Surrogate-model predictions

{"compound": "Pm-3m VIr3(110) on P42/mnm TiO2(110)", "method": "ML-estimated r2SCAN+rVV10", "remark": "this method failed a lab check: work of separation", "work of separation [J/m²]": 1.7}
{"compound": "cubic ScPdSb (110)/tetragonal CdZnTe2 (112) [zincblende (110)] interface", "method": "ML-estimated r2SCAN+rVV10", "work of separation [J/m²]": 1.5}
{"compound": "C15 NdMg2 (100)/cubic ZrC (100) interface", "method": "ML-estimated r2SCAN+rVV10", "work of separation [J/m²]": 1.9}
{"compound": "tetragonal CuGaSe2 (101)/monoclinic ZnV2O6 (001) interface", "method": "ML-estimated r2SCAN+rVV10", "work of separation [J/m²]": 0.3}
{"compound": "cubic Pd3Sn (110)/orthorhombic LaRh (010) interface", "method": "ML-estimated r2SCAN+rVV10", "work of separation [J/m²]": 3}
{"compound": "tetragonal Co2B (101)/cubic CoAl (110) interface", "method": "ML-estimated r2SCAN+rVV10", "work of separation [J/m²]": 4.4}
{"compound": "I4/mmm TiGa3(001) on I-4 ZnGa2Se4(001)", "method": "ML-estimated r2SCAN+rVV10", "remark": "this method failed a lab check: work of separation", "work of separation [J/m²]": 2}
{"compound": "half-Heusler ZrCoBi (110)/monoclinic HfS3 (001) interface", "method": "ML-estimated r2SCAN+rVV10", "work of separation [J/m²]": 1.3}